Rough figures, taken from calculations and perturbed at random

Compound; Space group; System; Method; Remark; Result
β-Ga₂O₃; C2/m; vacancy–N defect pair (V(Ga)–N(O)); approximate HSE06; "N_O–v_Ga can rearrange into a lower defect; v_Ga can rearrange into a lower defect"; binding energy (positive if they attract) (between neutral defects) 2.78 eV
GaN; -; Ge–Al defect pair (Ge(Ga)–Al(Ga)); approximate HSE06; -; binding energy (positive if they attract) (Fermi level at the valence band's top) -0.3 eV
α-quartz SiO2; P3221; As on Si's site next to B on Si's site; approximate HSE06; -; binding energy (positive if they attract) (As_Si(+1) + B_Si(0) → As_Si–B_Si(+1)) 0.47 eV
4H-SiC; -; N–O defect pair (Nᵢ–O(C)); approximate HSE06; "O_C–N_i(0) can rearrange into a lower defect; O_C–N_i can rearrange into a lower defect; N_i can rearrange into a lower defect"; binding energy (positive if they attract) (O_C(+1) + N_i(-1) → O_C–N_i(0)) 3.13 eV
Ge; -; Bi–vacancy pair (E center) (V(Ge)–Bi(Ge)); approximate HSE06; -; binding energy (positive if they attract) (Fermi level at the conduction band's bottom) 1.52 eV
m-HfO₂; -; Sn–Ba defect pair (Sn(Hf)–Ba(Hf)); approximate HSE06; "the host may rearrange around Ba_Hf–Sn_Hf(0); the host may rearrange around Ba_Hf(0)"; binding energy (positive if they attract) (between neutral defects) 0.39 eV
diamond cubic Si; Fd-3m; interstitial H next to interstitial O; approximate HSE06; -; binding energy (positive if they attract) (Fermi level at the valence band's top) 0.41 eV
monoclinic ZrO2; P21/c; Si on Zr's site next to Si on Zr's site; approximate HSE06; -; binding energy (positive if they attract) (Si_Zr(0) + Si_Zr(0) → Si_Zr–Si_Zr(0)) 0.75 eV